Machine-learning estimates, not calculations

AgCoO2 (0001) [P6_3/mmc] on top of SrCl2 (110) [Fm-3m] / estimated r2SCAN+rVV10 / work of separation W_sep 0.69 J/m2
Al (100) [Fm-3m] on top of LaTaO4 (001) [P2_1/c] / estimated r2SCAN+rVV10 (remark: this method failed a lab check: work of separation) / work of separation W_sep 0.77 J/m2
Zr (0001)–rutile-type SiO2 (100) interface / estimated r2SCAN+rVV10 (remark: this method failed a lab check: a work of adhesion's change between two substrates) / work of separation W_sep 1.51 J/m2
I-43d Y2C3(110) on P61 In2Se3(10-10) / estimated r2SCAN+rVV10 (remark: this method failed a lab check: work of separation) / work of separation W_sep 2.04 J/m2
HoTe (100) [Fm-3m] on top of Mo (100) [Im-3m] / estimated r2SCAN+rVV10 / work of separation W_sep 2.71 J/m2
Ti5Al2C3 (0001) [R-3m] on top of InSe (0001) [R3m] / estimated r2SCAN+rVV10 (remark: this method failed a lab check: work of separation) / work of separation W_sep 2.38 J/m2
MoC (10-10) [P-6m2] on top of CdF2 (110) [Fm-3m] / estimated r2SCAN+rVV10 (remark: this method failed a lab check: work of separation) / work of separation W_sep 1.06 J/m2
P63/mmc NiSb(0001) on I41/amd ZrSiO4(100) / estimated r2SCAN+rVV10 (remark: this method failed a lab check: work of separation) / work of separation W_sep 1.23 J/m2